Rough figures, taken from calculations and perturbed at random

| Formula | Symmetry | Case | Theory | Remark | Result |
|---|---|---|---|---|---|
| Si | - | Cr interstitial defect paired with a substitutional Zn atom | approximate HSE06 | - | binding energy (positive if they attract) (Zn_Si(0) + Cr_i(+1) → Zn_Si–Cr_i(+1)) 1.71 eV |
| hexagonal La2O3 | - | interstitial O paired with a H interstitial defect | approximate HSE06 | - | binding energy (positive if they attract) (H_i(+1) + O_i(+1) → H_i–O_i(+2)) -0.2 eV |
| HfO2 | Pca21 | Mg on Hf's site | approximate HSE06 | the host may rearrange around Mg_Hf(0) | transition level above valence band (0/-2) 1.22 eV |
| ordered Hf0.5Zr0.5O2 | Pc, monoclinic | Sr at the Hf position paired with N at the O position, compositionally ordered alloy | approximate HSE06 | - | binding energy (positive if they attract) (N_O(+2) + Sr_Hf(-2) → N_O–Sr_Hf(0)) 1.68 eV |
| 2H-WS2 | - | W vacancy paired with Re at the W position | approximate HSE06 | - | transition level below conduction band (-1/-2) 0.26 eV |
| orthorhombic YF3 | Pnma, orthorhombic | migration of the As interstitial, q = -1 | approximate r2SCAN | - | migration barrier (in all three dimensions) 0.84 eV |
| orthorhombic Si2N2O | Cmc2_1, orthorhombic | migration of the Cu interstitial, q = +1 | approximate r2SCAN | - | migration barrier (along [0 0 1]) 0.19 eV |
| monoclinic Ga2O3 | - | Ti at the Ga position paired with Ge at the Ga position | approximate HSE06 | - | binding energy (positive if they attract) (between neutral defects) 0.41 eV |
| low quartz (SiO2) | - | Li interstitial defect paired with Hf at the Si position | approximate HSE06 | - | binding energy (positive if they attract) (Hf_Si(0) + Li_i(+1) → Hf_Si–Li_i(+1)) -0.01 eV |
| rutile SnO2 | P4_2/mnm, tetragonal | Sn vacancy paired with Sb at the Sn position | approximate HSE06 | the host may rearrange around Sb_Sn–v_Sn(0); Sb_Sn–v_Sn can rearrange into a lower defect; the host may rearrange around v_Sn(-1); v_Sn can rearrange into a lower defect | binding energy (positive if they attract) (Sb_Sn(+1) + v_Sn(-1) → Sb_Sn–v_Sn(0)) 1.38 eV |
| tetragonal SnO | P4/nmm, tetragonal | migration of the Si interstitial, q = +2 | approximate r2SCAN | r2SCAN's barrier changed by +0.76 eV from the smaller supercell to the larger, so it may not be converged in the cell's size; The r2SCAN search in 216 sites also met a path whose top is at only about 1.3 eV | migration barrier (within the (0 0 1) plane) 2.2 eV |
| GaAs | - | As vacancy paired with O at the As position | approximate HSE06 | the host may rearrange around O_As–v_As(+2); O_As–v_As can rearrange into a lower defect; v_As can rearrange into a lower defect | binding energy (positive if they attract) (O_As(+1) + v_As(+1) → O_As–v_As(+2)) 0.57 eV |
| BN | F-43m, cubic | N vacancy | approximate HSE06 | v_N(-3) can rearrange into a lower defect; v_N(-3) has rearranged away from the named sites; v_N can rearrange into a lower defect; at or just beyond a band edge in HSE06 | transition level above valence band (-1/-3) 5.98 eV |
| Ge | Fd-3m | Ca migration by the interstitial mechanism, diamond-cubic, charge +2 | approximate r2SCAN | - | migration barrier (in all three dimensions) 1.63 eV |
| monoclinic ZrO2 | P21/c | F on O's site next to N on O's site | approximate HSE06 | F_O–N_O(+6) may not be converged; F_O–N_O(+5) may not be converged | transition level above valence band (+6/+5) 0.63 eV |
| 4H-SiC | P6_3mc, hexagonal | migration of the Fe interstitial, q = 0, unpaired electrons: 2 | approximate HSE06 | - | migration barrier (within the (0 0 1) plane) 1.74 eV |
| cubic Y2O3 | Ia-3 | Hf on Y's site next to Hf on Y's site | approximate HSE06 | - | binding energy (positive if they attract) (Hf_Y(-1) + Hf_Y(0) → Hf_Y–Hf_Y(-1)) 0.28 eV |
| InGaZnO4 | P2/m, monoclinic | In vacancy paired with N at the O position, compositionally ordered alloy | approximate HSE06 | N_O–v_In(+2) may not be converged | transition level above valence band (+2/+1) 2.3 eV |
| zinc-blende BAs | - | Si at the B position paired with C at the As position | approximate HSE06 | - | binding energy (positive if they attract) (Fermi level at the valence band's top) 1.02 eV |
| ZnO | - | O vacancy paired with F at the O position | approximate HSE06 | - | transition level above valence band (+3/+1) 0.95 eV |
| α-Al2O3 | R-3c | Y on Al's site next to a vacancy of Al | approximate HSE06 | Y_Al–v_Al can rearrange into a lower defect; v_Al can rearrange into a lower defect | binding energy (positive if they attract) (between neutral defects) 1.36 eV |
| wurtzite AlN | P63mc | Li on Al's site next to Zn on Al's site | approximate HSE06 | - | binding energy (positive if they attract) (Li_Al(-2) + Zn_Al(-1) → Li_Al–Zn_Al(-3)) -1.43 eV |
| rutile GeO2 | - | N at the O position | approximate HSE06 | - | transition level above valence band (0/-1) 1.64 eV |
| ZnSe | - | N at the Se position paired with Cl at the Se position | approximate HSE06 | - | binding energy (positive if they attract) (Cl_Se(+1) + N_Se(-1) → Cl_Se–N_Se(0)) 0.57 eV |
| GaN | - | P at the N position paired with Li at the Ga position | approximate HSE06 | Li_Ga–P_N can rearrange into a lower defect | transition level below conduction band (-1/-2) 1.39 eV |
| bixbyite In2O3 | - | O vacancy paired with Hf at the In position | approximate HSE06 | - | transition level above valence band (+2/+1) 2.49 eV |
| rhombohedral LaAlO3 | R-3c | Al vacancy | approximate HSE06 | the host may rearrange around v_Al(+2); the host may rearrange around v_Al(+1); a lower state of v_Al(+2) may be missing | transition level above valence band (+2/+1) 0.69 eV |
| Rh | - | migration of the O interstitial | approximate r2SCAN | - | migration barrier (in all three dimensions) 1.26 eV |